At the ML-r²SCAN level, AlNi7P2 (space group I4/mmm, no. 139) shows a shear modulus μ of 85 GPa.
At the ML-r²SCAN level, O27Re9Sr7 (space group P-31m, no. 162) shows a shear modulus μ of 74 GPa.